# Predictions of a model fitted to DFT for materials that may not exist

Calculations on Rb2ZnSiO4 (space group I-42m) with ML-r²SCAN+rVV10 yield an electron effective mass of 0.42 m_e.
Calculations on Er2Lu2I2Br3O3 (space group P-1) with ML-r²SCAN+rVV10 yield an electron effective mass of 1.49 m_e.
With ML-r²SCAN+rVV10, we obtain for Si9Sn2Ge21 (space group P-4m2) an electron effective mass of 0.232 m_e.
With ML-r²SCAN+rVV10, we obtain for Ho2Be2GeO7 melilite an electron effective mass of 0.50 m_e.
Calculations on KAlP4O12 (space group C2/m) with ML-DFT-r2SCAN yield an electron effective mass of 0.54 m_e.
Calculations on RbSc3O5 (space group Cmcm) with ML-DFT-r2SCAN yield an electron effective mass of 1.39 m_e.
With ML-DFT-r2SCAN, we obtain for Zn2Ti3O8 (space group P-1) an electron effective mass of 2.61 m_e.
With ML-DFT-r2SCAN, we obtain for AgAl5Se4S4 (space group P-42m) an electron effective mass of 0.42 m_e.
With ML-DFT-r2SCAN, we obtain for LiSbO2 (space group R-3) an electron effective mass of 1.09 m_e.
Calculations on Li3LaAs2 (space group P-3m1) with ML-r²SCAN+rVV10 yield an electron effective mass of 0.37 m_e.
Calculations on AgHg2AlS4 (space group I-42m) with ML-r²SCAN+rVV10, without spin-orbit coupling, over all directions yield an electron effective mass of 0.152 m_e.
Calculations on KH2PO4 (space group P2/c) with ML-DFT-r2SCAN yield an electron effective mass of 0.51 m_e.